KLiBe₂As₂ in P-3m1; ML-r2SCAN; density of states effective mass of holes: 1.46 m_e
TcP₂S₇ in P2₁; ML-r2SCAN; density of states effective mass of holes: 5.2 m_e
Sr2YCu2CrO7 in Ima2; ML-r2SCAN+U; density of states effective mass of holes: 3.09 m_e
Ba₂RaBi₄O₉ in P6₃mc; ML-r2SCAN; density of states effective mass of holes: 3.69 m_e